Values estimated by a neural network for possibly hypothetical materials (not first-principles results).

ML-DFT-r2SCAN run on Y3VSb6Pd22 (I-4), neutral Pd vacancy, Pd-rich finished: change in total magnetic moment = 0.02 μB
ML-DFT-r2SCAN run on (1 0 -1)-oriented monoclinic SbO2 surface (C2/c, monoclinic), from the bulk band edges finished: EA = 3.64 eV